Estimated by a model fitted to DFT

When the Co_i defect paired with one Sn atom in place of a host Si atom at nearest-neighbour distance in 4H-SiC is calculated with ML-HSE06 (remark: shallow levels aren't counted), the location of ε(+2/+1) above the valence band edge is 0.56 eV.
We ran surrogate HSE06 on the S_O substitutional defect next to Si at a site normally held by O in β-Ga2O3 in C2/m and found that its binding energy of the 0 complex is 0.67 eV.
When interstitial vanadium adjacent to interstitial cobalt in diamond cubic elemental silicon is calculated with ML-estimated DFT-HSE06, the association energy (E_F at midgap, energy cost of separating the pair) is 0.18 eV.
When a complex of substitutional Li on the Al sublattice and Ta replacing an Al atom in α-Al2O3 in R-3c is calculated with surrogate HSE06 (remark: shallow levels aren't counted), the 0/-1 level, VBM-referenced is 5.66 eV.
We ran surrogate HSE06 on the +1 state of the Na interstitial in ZrO2 (monoclinic) and found that its rate-limiting migration barrier is 2.29 eV.
When Fe_Hf + V_Hf complex with charge 0 in HfO2 (polar orthorhombic) is calculated with ML-estimated HSE06, the migration barrier is 2.81 eV.